However they are worded, all statements below give machine-learned estimates of the named method's results, not calculations or measurements. Some random noise has been added.

The predicted cluster binding energy (isolated neutral vacancy and dopants minus the neutral cluster) for a vacancy with one Bi and two Sn on neighbouring lattice sites in germanium, using surrogate HSE06, is 2.7 eV.
With the surrogate HSE06 functional, the neutral-pair binding energy for the first-neighbour pair formed by the Au_Si substitutional defect and an extra Sc atom between lattice sites in SiGe, ordered as zinc blende (the real alloy is random) works out to 2.11 eV.
For rutile-type SnO2(110) covered first with Ti at an areal density of 3.5 nm^-2 and then with Rh(001) (remark: this method failed a lab check: a work of adhesion's change between two substrates), the work of separation at the surrogate r2SCAN+rVV10 level of theory is 2.29 J/m².
With exchange and correlation described by surrogate r2SCAN, the best-site segregation energy for Ga substituting for Si in the interfacial region of Yb (fcc)/SiGe(001) (remark: an idealized interface) is about -0.68 eV.
The surrogate r2SCAN+rVV10 value of the relaxed separation work for a layer of TiN(001) on a substrate of Ta3N5(110) (pseudobrookite structure) with 3.6e14 atoms/cm² of Si sandwiched between them (remark: this method failed its lab check) is 0.9 J/m².
With the surrogate HSE06 functional, the pair binding energy for CeO2 with the Cr_i defect sitting right next to substitutional Ta on the Ce site (remark: all defects neutral) works out to 1.4 eV.
With exchange and correlation described by surrogate HSE06, the pair binding energy (energy of the isolated neutral defects minus that of the neutral pair) for a single Cl atom replacing Ge next to the Hf interstitial in Ge is 2.6 eV.
In surrogate HSE06, the binding energy (separated minus paired, all defects neutral) associated with the 1NN complex of Cd on the Si sublattice with the Fe-on-Ge substitution in SiGe, ordered as zinc blende (the real alloy is random) is 0.2 eV.
System: Mg at a site normally held by Si at the interface between Mg and SiGe(110) (remark: an idealized interface); functional: surrogate r2SCAN; segregation energy (negative when the best interface site is more stable than a site inside the semiconductor): -1.79 eV.
Surrogate HSE06 trapping energy (energy released when the neutral cluster binds one more neutral interstitial) for the Cu_i defect added to the In3V cluster in Si (Fd-3m): about 1.21 eV.
Surrogate r2SCAN+rVV10 predicts the separation energy per unit area (after relaxation, impurity kept on the side that minimizes the energy) for Sc(0001) bonded to bixbyite-type In2O3(110) with 2.8e14 atoms/cm² of O in between (remark: this method failed a lab check: a work of adhesion's change between two substrates) to be 5.76 J/m2.
At the surrogate r2SCAN+rVV10 level, the impurity-modified work of separation for Mg(0001) on Ti2N(111) (anti-rutile structure) with an amount of H equivalent to 1.07 ML where the two meet (remark: this method has passed no lab check, and failed one on pairs that react) is 1.3 J/m2.
Next is the Sb(0001)/Fe2P-type Pd2Si(11-21) boundary decorated with Cl impurities at 1.4e15 cm⁻² (remark: not checked against measurements), where surrogate r2SCAN puts the impurity-modified work of separation at about 0.8 J/m².
The minimum segregation energy (interface minus semiconductor interior, at the most favourable site) obtained with surrogate r2SCAN for the Zn interstitial in the interfacial region of YGe (CrB type)/SiGe(001) (remark: an idealized interface) is -2.1 eV.
The table lists the surrogate r2SCAN relaxed adhesion energy (work per area to split the interface, minimized over which surface keeps the impurity) for Sb(0001) bonded to CuAl2-type Ta2Si(101) with 8.2 atoms/nm² of S in between (remark: not checked against measurements) as 0.0 J/m2.
Using surrogate r2SCAN, we find that the segregation energy (dopant energy at the best interface site minus that inside the semiconductor) for Te substituting for Si in the interfacial region of Mo3Si/Si(111) (remark: an idealized interface) is -1.4 eV.
